Machine-learning estimates, not calculations

tetragonal ZrO2(100)/monoclinic TaON(100) interface
functional: estimated r2SCAN+rVV10
work of separation: 1.67 J m-2

AlB2-type YbSi2(11-21)/orthorhombic PtGe(001) interface
functional: estimated r2SCAN+rVV10
work of separation: 2.09 J m-2

Fm-3m ThO2(111) on P42/mnm MgSb2O6(001)
functional: estimated r2SCAN+rVV10
work of separation: 1.57 J m-2

CrB-type NiB(110)/hexagonal Ni3N(10-11) interface
functional: estimated r2SCAN+rVV10
work of separation: 4.3 J m-2

fcc Ag(100)/cubic ScPt3(110) interface
functional: estimated r2SCAN+rVV10
work of separation: 3.18 J m-2

cubic TiIr3(111)/hexagonal MoTe2(0001) interface
functional: estimated r2SCAN+rVV10
remark: this method failed a lab check: work of separation
work of separation: 1.61 J m-2

monoclinic La2Si2O7(001)/tetragonal ZnCN2(100) interface
functional: estimated r2SCAN+rVV10
work of separation: 1.59 J m-2

rock-salt ThSe(100)/TiO2(100) [P42/mnm] interface
functional: estimated r2SCAN+rVV10
remark: this method failed a lab check: work of separation
work of separation: 1.66 J m-2

tetragonal MnPd(110)/cubic Nb3Sn(110) interface
functional: estimated r2SCAN+rVV10
work of separation: 3.61 J m-2

bcc Cr(100)/cubic SrPd2(111) interface
functional: estimated r2SCAN+rVV10
work of separation: 2.03 J m-2

Pm-3m TmMg(100) on P6/mmm BaAg5(11-21)
functional: estimated r2SCAN+rVV10
work of separation: 2.18 J m-2

I4/mmm La2BiO2(103) on I4/mmm In(001)
functional: estimated r2SCAN+rVV10
work of separation: 0.78 J m-2

cubic AuZn(100)/tetragonal ZnGeP2(110) interface
functional: estimated r2SCAN+rVV10
remark: this method failed a lab check: work of separation
work of separation: 1.75 J m-2

hexagonal Dy(10-10)/hexagonal Ti3Se4(11-20) interface
functional: estimated r2SCAN+rVV10
work of separation: 1.97 J m-2

tetragonal TiAl3(101)/cubic Cs2PtCl6(110) interface
functional: estimated r2SCAN+rVV10
remark: this method failed a lab check: work of separation
work of separation: 1.36 J m-2

fluorite-type NiSi2(111)/tetragonal YPO4(110) interface
functional: estimated r2SCAN+rVV10
remark: this method failed a lab check: work of separation
work of separation: 0.54 J m-2

P63/mcm Ti5Si3(0001) on P63/mmc Pr(0001)
functional: estimated r2SCAN+rVV10
work of separation: 2.64 J m-2

orthorhombic RuP2(101)/cubic InAs(110) interface
functional: estimated r2SCAN+rVV10
work of separation: 1.44 J m-2

cubic CoAl(110)/cubic Nb3Sn(110) interface
functional: estimated r2SCAN+rVV10
work of separation: 3.89 J m-2

A15 Nb3Te(100)/bcc Ta(110) interface
functional: estimated r2SCAN+rVV10
work of separation: 3.93 J m-2

monoclinic NbTe2(10-1)/cubic LiCl(100) interface
functional: estimated r2SCAN+rVV10
remark: this method failed a lab check: work of separation
work of separation: 0.21 J m-2

Im-3m Ta(110) on F-43m BeS(100)
functional: estimated r2SCAN+rVV10
remark: this method failed a lab check: work of separation
work of separation: 2.07 J m-2

interface between Al(111) and Nb2C(01−12)
functional: estimated r2SCAN+rVV10
remark: this method has passed no lab check, and failed one on pairs that react
work of separation: 3.27 J m-2

interface between Rh(111) and corundum-structured Ga2O3(0001)
functional: estimated r2SCAN+rVV10
remark: this method failed a lab check: a work of adhesion's change between two substrates
work of separation: 1.49 J m-2